Rough figures, taken from calculations and perturbed at random.

Using approximate DFT-HSE06, we find that the binding energy (positive if they attract) (between neutral defects) for Li on Zn's site next to a vacancy of Se in zinc-blende ZnSe (F-43m) is 1.27 eV.
If approximate DFT-HSE06 is used for the oxygen-magnesium pair ($\mathrm{O_{N}}$–$\mathrm{Mg_{Si}}$) in β-trisilicon tetranitride (remark: the host may rearrange around O_N(0)), the resulting binding energy (positive if they attract) (between neutral defects) is 5.81 eV.
According to approximate DFT-HSE06, the binding energy (positive if they attract) (between neutral defects) for a vacancy of Ge next to a vacancy of Si in zinc-blende SiGe (F-43m, an ordered alloy) (remark: v_Ge–v_Si(0) can rearrange into a lower defect; v_Ge–v_Si can rearrange into a lower defect; v_Ge(0) can rearrange into a lower defect) equals 1.96 eV.
When the hydrogen-oxygen pair ($\mathrm{H_{i}}$–$\mathrm{O_{N}}$) in wurtzite gallium(III) nitride is treated with approximate DFT-HSE06, the binding energy (positive if they attract) (between neutral defects) is 1.27 eV.
We consider the sulfur-nitrogen pair ($\mathrm{S_{O}}$–$\mathrm{N_{O}}$) in zincite (zinc(II) oxide) (remark: N_O–S_O can rearrange into a lower defect), for which the approximate DFT-HSE06 binding energy (positive if they attract) (between neutral defects) is 0.90 eV.
Going by approximate DFT-HSE06, the binding energy (positive if they attract) (between neutral defects) for a pair made of vanadium at the silicon position and chlorine at the carbon position in 4H-carborundum should be about 2.14 eV.
As for the oxygen-hydrogen pair ($\mathrm{O_{i}}$–$\mathrm{H_{i}}$) in c-elemental silicon, the binding energy (positive if they attract) (between neutral defects) with approximate DFT-HSE06 comes out at 0.3 eV.
In this work, the binding energy (positive if they attract) (between neutral defects) for the yttrium-magnesium pair ($\mathrm{Y_{Zr}}$–$\mathrm{Mg_{Zr}}$) in monoclinic zirconium oxide at the approximate DFT-HSE06 level is 0.81 eV.
Modelling the zinc-chlorine pair ($\mathrm{Zn_{Ga}}$–$\mathrm{Cl_{O}}$) in monoclinic gallia with approximate DFT-HSE06, one finds that the binding energy (positive if they attract) (between neutral defects) is about 4.47 eV.
